1. silicon nitride (0001) (P63/m): ML-DFT (r2SCAN) ionization potential 5.8 eV